Machine-learning estimates, not calculations

[ML-predicted HSE06] HfZrO4 (Pc), iron atom occupying a hafnium site paired with gallium on the hafnium site, an ordered alloy: fixed-charge binding energy (q = -3) = -0.13 eV
[ML-estimated HSE06] 4H-SiC, single In atom replacing Si immediately neighbouring substitutional O on the Si site: binding energy (positive if they attract) (In_Si(-1) + O_Si(+1) → In_Si–O_Si(0)) = 1.04 eV
[estimated HSE06] Al2O3 (R-3c), W migration by the interstitial mechanism, corundum, charge +4: diffusion barrier = 3.99 eV
[estimated HSE06] diamond, nearest-neighbour pair of the Ni interstitial and a single As atom replacing C: neutral complex dissociation energy = 2.64 eV